{"formula": "BeF9K3Ni2", "sg": "#164", "xc": "ML-r2SCAN", "atomisation energy per atom [eV per atom]": 4.43}
{"formula": "Ga2Nb3Zn4", "sg": "#10", "xc": "ML-r2SCAN", "atomisation energy per atom [eV per atom]": 3.68}
{"formula": "Ca4Ir3O10", "sg": "#14", "xc": "ML-r2SCAN", "atomisation energy per atom [eV per atom]": 5.40}
{"formula": "B2Co3Ge2", "sg": "#166", "xc": "ML-r2SCAN+rVV10", "atomisation energy per atom [eV per atom]": 5.13}